ML-r2SCAN meta-GGA predicts that monoclinic GdAlGe2O7 (space group C2/c, no. 15) (calculated at 300 K) has a κ_lat of 5.3 W/m-K.